BaRuF4 (P-1)
functional: ML-DFT-HSE06
estimated least direct gap: 3.28 eV

PdLi2O3 (No. 36)
functional: ML-r2SCAN+U
estimated least direct gap: 1.67 eV

Zr3RuO8 (No. 1)
functional: ML-DFT-r2SCAN
estimated least direct gap: 0.60 eV

Nb3O7F (Cmmm)
functional: ML-DFT-HSE06
estimated least direct gap: 3.37 eV

Cs3LiMo2O8 (P-3m1)
functional: ML-DFT-r2SCAN
estimated least direct gap: 5.02 eV

AsH16C9ClO5 (No. 139)
functional: ML-DFT-HSE06
estimated least direct gap: 5.43 eV

C6H8NO3P (No. 12)
functional: ML-DFT-HSE06
estimated least direct gap: 4.85 eV

C14H10N2O4RuS4 (No. 4)
functional: ML-DFT-HSE06
estimated least direct gap: 2.37 eV

V2MoO7 (Cc)
functional: ML-r2SCAN+U
estimated least direct gap: 0.71 eV

MnSb2O4 (No. 12)
functional: ML-DFT-HSE06
estimated least direct gap: 2.81 eV

Au2Rb4SbP (No. 38)
functional: ML-r2SCAN+rVV10
estimated least direct gap: 1.30 eV

C12H14N2O4Mn (P-1)
functional: ML-r2SCAN+rVV10
estimated least direct gap: 1.89 eV

rubidium metaborate (No. 62)
functional: ML-DFT-HSE06
estimated least direct gap: 5.79 eV

BaSb3OSe3SF (C2/m)
functional: ML-HSE06+D3
estimated least direct gap: 1.44 eV

Cs5Mn3Ag2H18Ir3 (No. 156)
functional: ML-DFT-HSE06
estimated least direct gap: 2.63 eV

OsTi4La5O18 (No. 146)
functional: ML-r2SCAN+U
estimated least direct gap: 1.48 eV

AlBaLiS3 (No. 62)
functional: ML-DFT-HSE06
estimated least direct gap: 3.50 eV

Cd2BaH6 (No. 139)
functional: ML-DFT-r2SCAN
estimated least direct gap: 2.56 eV

CuMnP8 (No. 2)
functional: ML-DFT-r2SCAN
estimated least direct gap: 0.55 eV

Ni3Cd4Mg14O21 (No. 12)
functional: ML-r2SCAN+U
estimated least direct gap: 2.97 eV

BiSmS3 (No. 11)
functional: ML-r2SCAN+rVV10
remark: 4f levels left out
estimated least direct gap: 1.68 eV

RbNaN2O6 (No. 14)
functional: ML-DFT-HSE06
estimated least direct gap: 5.43 eV

SnBeCu2TeSe3 (No. 8)
functional: ML-DFT-HSE06
estimated least direct gap: 0.68 eV

Zr9Mg3Si7O34 (No. 156)
functional: ML-DFT-r2SCAN
estimated least direct gap: 1.26 eV